Estimates, from a fitted model

Columns: ML-estimated band gap [eV]; ML-estimated compression modulus [GPa]; ML-estimated formation enthalpy per atom [eV/atom]; ML-estimated Young's modulus [GPa]
Cs3NdS3O12 | 6.82 29.0 -2.2 35
SnHfO3 (Pbam) | 2.73 46.4 -2.8 90
Sr5Ce3P2O16 | 3.30 102 -3.4 120
Ce0.85Sm0.15O1.9 | 3.16 193 -3.8 210
Ho0.16Sc1.84TiO5 | 3.89 163 -3.7 200
ScBi2BrO4 (P4/mmm) | 2.42 78 -2.1 100
Lu3PbAs8Bi3O30 | 3.63 102 -1.9 110
ZrTi2Sb4Au4 | 0.32 96 -0.43 90
Ag0.2Cu0.8CN | 3.75 26.8 0.41 35
Rb3Sm3Sn4Se13S | 1.82 22.6 -1.2 33
CuGaS1.8Se0.2 | 2.31 89 -0.73 90
K2Au1.84As0.16P2Se6 | 1.99 18.5 -0.52 24
Tl2HfAg2Se4 | 1.51 33.2 -0.64 33
LaAl0.95Fe0.05O3 | 4.07 192 -3.7 270
Ca2Ba0.04Sr0.96O3 | 6.11 104 -3.2 170
MgDyMo2O8 | 3.86 91 -2.7 100
Ga0.85In0.15Cl3 | 5.17 9.5 -1.4 13
GeSbSe3 | 1.10 35.5 -0.29 40
MnSi4P4 | 1.22 95 -0.29 170
Rb0.95K0.05IO4 | 3.53 20.1 -0.77 24
Ge0.4Ca0.6O | 3.12 74 -2.5 100
Sn0.87Pb2.13O4 | 2.58 52 -1.4 71
Fe4O2.5Se2.5 | 0.67 53 -0.9 62
Cd0.93Mg0.07Te | 1.66 41.1 -0.54 37
SnBi6S10 | 0.87 40.3 -0.35 51
SrAgSb0.85N0.15 | 0.63 49.0 -0.69 75
Co0.5Zn0.5HfN2 | 1.69 194 -1.1 240
RbZn4In5Se12 | 1.97 31.5 -0.78 44
Eu2Lu2O7 | 3.32 161 -3.6 190
LaTlTe2 | 1.26 28.8 -1.3 43
CsSi2.7P0.3HO7 | 7.08 41.8 -2.8 65
HoH2SO5F | 7.31 65 -2.3 69